{"formula": "tetragonal Mn₃Zn₁₂Te₅S₁₀", "sg": "I4̄2m, No. 121", "xc": "ML-r2SCAN+rVV10", "G [GPa]": 26.9}
{"formula": "Os (0001)–NaF (110) (rock salt structure) interface", "xc": "ML-r2SCAN+rVV10", "remark": "this method failed a lab check", "reversible work per unit area to separate the interface into two free surfaces [J m⁻²]": 0.60}